Rough figures, taken from calculations and perturbed at random

Task: estimate the approximate HSE06 result for a complex of Si on the Al site and N on the O site in alpha-Al$_{2}$O$_{3}$ (remark: N_O–Si_Al(+4) may not be converged).
Answer: binding energy (N$_\text{O}^{•••}$ + Si$_\text{Al}^{•}$ → (N$_\text{O}$-Si$_\text{Al}$)$^{••••}$, positive if bound) -0.68 eV

Task: estimate the approximate HSE06 result for a complex of B on the Si site and Al on the Si site in alpha-quartz SiO$_{2}$ (remark: the host may rearrange around Al_Si–B_Si(+1); the host may rearrange around Al_Si–B_Si(0)).
Answer: (1+/0) charge transition level above the VBM 0.28 eV